Estimated by a model fitted to DFT

bulk 2H-MoS2, interstitial Be next to interstitial H by estimated HSE06 (remark: shallow levels aren't counted) → thermodynamic +1/0 level above the valence band 1.34 eV
4H-SiC, Sb replacing a C atom paired with Si in place of one C atom by surrogate HSE06 → charge-conserving binding energy for Sb_C(+1) + Si_C(0) → Sb_C–Si_C(+1) -0.12 eV